{"compound": "LaNi2Ga", "space_group": "Pmma", "method": "ML-HSE", "estimated energy band gap [eV]": 0.0}
{"compound": "Cu3Pd", "space_group": "Pm-3m", "system": "(111) surface", "method": "ML-r²SCAN", "ΔE_ads(H₂O) at the r²SCAN level [eV]": -0.4}
{"compound": "LaYO₃(100) on Mg₂NF(101)", "method": "ML-r²SCAN+rVV10", "remark": "this method failed a lab check", "ideal work of separation [J/m^2]": 1.2}
{"compound": "Ge₀.₉₀₆₂₅Sn₀.₀₉₃₇₅/Si heterojunction, (110) orientation, at the in-plane lattice constant of GaAs", "method": "ML-HSE06 + SOC", "remark": "this method failed a lab check", "CBO (second layer − the first layer) [eV]": -0.3}
{"compound": "Hf3Zr7Zn6Ga8", "space_group": "Pbcn", "method": "ML-r²SCAN", "bare plasma frequency ω_pl [eV]": 2.2}
{"compound": "CaSiO3", "space_group": "P21/c", "system": "P on O's site, in the growth that favours it most", "method": "ML-r²SCAN with HSE06 band edges", "remark": "further charges may be stable", "formation energy (E_F = E_g/2) [eV]": 3.1}
{"compound": "Cmcm CrB(010) on Fm-3m ZnO(100)", "method": "ML-r²SCAN+rVV10 with HSE06 band edges", "remark": "this method failed a lab check", "Schottky barrier Φ_n [eV]": -0.1}
{"compound": "PbMnBr4", "space_group": "I-4", "method": "ML-r²SCAN", "G [GPa]": 4.8}
{"compound": "Li₃Be₂ZnAs₃", "space_group": "P3m1, #156", "system": "As vacancy (VAs)", "method": "ML-DD-RSH-CAM", "remark": "further charges may be stable", "(+/0) charge transition level above the VBM [eV]": 1.1}
{"compound": "Ba₃LaMn₆Cu₁₈Au₂₄", "space_group": "P1, #1", "method": "ML-r²SCAN", "G [GPa]": 28}
{"compound": "MgTa₂N₄", "space_group": "P-3m1, #164", "method": "ML-r²SCAN", "remark": "without LO-TO splitting", "maximum zone-center phonon frequency (no LO-TO splitting) [cm^-1]": 892}
{"compound": "KHgAsO4", "space_group": "I-4", "method": "ML-r²SCAN", "estimated energy band gap [eV]": 2.3}
{"compound": "K₂Mg₆Ga₂Te₇Se₃", "space_group": "P-1, #2", "system": "temperature: 300", "method": "ML-r²SCAN+rVV10", "isotope-pure κ_ph at room temperature, averaged over directions (BTE, r2SCAN) [W/mK]": 0.5}
{"compound": "non-crystalline Si₀.₆₉Ta₀.₂₇Y₀.₀₄O₂.₁₁", "method": "ML-r²SCAN", "remark": "a learned potential made the glass", "estimated energy gap including band tails [eV]": 4.1}
{"compound": "TlMo2N3", "space_group": "P-3m1", "method": "ML-r²SCAN", "G [GPa]": 79}
{"compound": "Sr₇MgLa₁₂O₂₄Se₂", "space_group": "R3m, #160", "method": "ML-r²SCAN", "estimated energy band gap [eV]": 3.2}
{"compound": "Nb2HfN2", "space_group": "P42/n", "method": "ML-r²SCAN", "Drude plasma frequency calculated with r2SCAN [eV]": 3.4}
{"compound": "Hg₀.₁₈₇₅Zn₀.₈₁₂₅S₀.₂₅Se₀.₇₅/GaP heterojunction, (110) orientation, at the in-plane lattice constant of GaAs", "method": "ML-HSE06 + SOC", "remark": "this method failed a lab check", "VBO (first layer − the second layer) [eV]": -0.4}
{"compound": "MgZrTeO₆(010) surface", "space_group": "Pna2₁, #33", "method": "ML-r²SCAN", "specific surface energy [J/m^2]": 1.3}
{"compound": "Sr₂Si(001)/TiO₂(101) (P4₂/mnm) heterostructure, coincidence cell 2", "method": "ML-r²SCAN+rVV10 with HSE06 band edges", "VBO (film − the substrate) [eV]": 2.8}
{"compound": "LaRh2 on CdS(000-1)", "method": "ML-r²SCAN with HSE06 band edges", "remark": "this method failed a lab check", "Schottky barrier Φ_n [eV]": 0.0}
{"compound": "TiAl(001)/hexagonal CdS(10-10) stack", "method": "ML-r²SCAN+rVV10 with HSE06 band edges", "remark": "this method failed a lab check", "Schottky barrier Φ_n [eV]": 0.1}
{"compound": "potassium beryllium oxalate", "space_group": "Pnma, #62", "system": "Be self-interstitial (Beᵢ)", "method": "ML-HSE", "remark": "further charges may be stable", "(+/0) charge transition level above the VBM [eV]": 3.4}
{"compound": "Ga₃VO₆", "space_group": "P-1, #2", "method": "ML-r²SCAN", "formation energy from the elements [eV per atom]": -2.2}